Estimates from a network trained on simulations for materials that may not exist (not calculations).

a-Al2O3 covered by crystalline TaTiN2, with 7 interfacial O atoms per nm² | ML-r2SCAN (remark: a learned potential made the glass; this method failed a lab check) | eWF 5.69 eV
La3MnGa5O14 (space group P321) | ML-r2SCAN+U | predicted band gap E_g 2.99 eV
Gd2InCoAg2O7 (space group P-1) | ML-r2SCAN (remark: without LO-TO splitting) | ω_max(Γ) 635 cm⁻¹
MgBe3Se4 (space group P-4m2), N on Se's site | an ML model of the study of a defect (r2SCAN, against HSE06's band edges) (remark: further charges may be stable) | defect formation energy at mid-gap under the most favorable growth conditions 1.24 eV
CdClF2 (space group P4/mmm) | ML-r2SCAN+U | predicted band gap E_g 0.70 eV
PbCu4Au3S12 (021) surface (space group P2) | ML-RPBE | N adsorption energy (RPBE) 1.43 eV
CaSnTeS6 (space group P312) | ML-r2SCAN | static k value 14.2
Cr3VS6 (space group P6322), paired Cr-on-V and V-on-Cr antisites, charge: 0 | ML-r2SCAN | E_f (close antisite pair) 0.37 eV
La2Al5Cu22Si3 (space group I4mm), interstitial aluminum diffusion, path: the easiest | ML-r2SCAN on a learned potential's paths | migration energy 0.65 eV
SrNaPbI6 (space group P-31c) | ML-r2SCAN+rVV10 | ΔE_f -1.14 eV atom⁻¹
Re(0001) on C(110) (diamond structure) | ML-r2SCAN+rVV10 (remark: this method failed a lab check) | work of separation 5.39 J/m²
YB12/InGaAs2(001) interface | ML-r2SCAN with HSE06 band edges (remark: this method failed a lab check) | E_c − E_F at the interface -0.17 eV
NbTaPd (space group P4/nmm) | ML-r2SCAN | plasma frequency 5.19 eV
Ba2HfGeO6 (001) surface (space group I4/m) | ML-r2SCAN | γ_surf 1.11 J/m²
Cr3Si/GaN(0001) interface | ML-r2SCAN | interfacial energy γ 2.37 J/m²
TaSc6Ga (321) surface (space group Pm-3) | ML-r2SCAN | electron work function 3.27 eV